The numbers that follow are not calculations or measurements: all are machine-learned estimates of what the specified method would give. Some random noise has been added.

Checked the ML-estimated r2SCAN minimum segregation energy (interface minus semiconductor interior, at the most favourable site) for N on the Si sublattice at the plane of contact between Sc5Si3 (Mn5Si3 type) and Si(111) (remark: an idealized interface) and got -3.59 eV.
For reference, the ML-estimated HSE06 interstitial binding energy (relative to the existing neutral cluster and a distant neutral interstitial, positive if bound) for Cr at an interstitial site attached to a single P4V defect in Ge (Fd-3m) is 3.3 eV.
Modelling an interstitial Cl atom in the first coordination shell of substitutional Ru on the Sn site in rutile SnO2 with ML-estimated HSE06, one finds that the binding energy (cost of moving the two defects far apart, all species neutral) is 1.1 eV.
In the ML-estimated r2SCAN+rVV10 description of Cr(110) on GeO2(110) (rutile structure) with Mg impurities at 4.2e14 cm⁻² trapped beneath the film (remark: this method failed a lab check: a work of adhesion's change between two substrates), the relaxed work of separation is 1.9 J/m2.
